{"formula": "rhombohedral RbTbS₂ (101̄4)/4H SiC (101̄0) stack", "xc": "ML-r2SCAN+rVV10 with HSE06 band edges", "remark": "4f levels left out", "Ev(RbTbS₂) - Ev(SiC) [eV]": -0.55}
{"formula": "trigonal CaMg₂Bi₂ (0001)/rhombohedral MoS₂ (0001) stack", "xc": "ML-r2SCAN+rVV10 with HSE06 band edges", "Ev(CaMg₂Bi₂) - Ev(MoS₂) [eV]": 1.64}
{"formula": "P42/mnm MgF2(110) on P-3m1 BaMg2Bi2(0001)", "xc": "ML-r2SCAN+rVV10 with HSE06 band edges", "Ev(MgF₂) - Ev(BaMg₂Bi₂) [eV]": -7.25}
{"formula": "orthorhombic SrBi₂Ta₂O₉ (100)/cubic GaAs (110) stack", "xc": "ML-r2SCAN+rVV10 with HSE06 band edges", "Ev(SrBi₂Ta₂O₉) - Ev(GaAs) [eV]": -2.99}
{"formula": "orthorhombic InGaN₂ (110) [wurtzite (10-10)]/tetragonal HfSiO₄ (110) stack, coincidence cell 2", "xc": "ML-r2SCAN+rVV10 with HSE06 band edges", "Ev(InGaN₂) - Ev(HfSiO₄) [eV]": 2.80}
{"formula": "cubic BeS (110)/tetragonal Ca₄P₂O (001) stack", "xc": "ML-r2SCAN+rVV10 with HSE06 band edges", "Ev(BeS) - Ev(Ca₄P₂O) [eV]": -1.80}
{"formula": "monoclinic AlNbO₄ (001)/trigonal SrSb₂O₆ (101̄2) stack", "xc": "ML-r2SCAN+rVV10 with HSE06 band edges", "Ev(AlNbO₄) - Ev(SrSb₂O₆) [eV]": 0.34}
{"formula": "orthorhombic NaMgF₃ (001)/rhombohedral CuAlO₂ (011̄2) stack", "xc": "ML-r2SCAN+rVV10 with HSE06 band edges", "Ev(NaMgF₃) - Ev(CuAlO₂) [eV]": -5.47}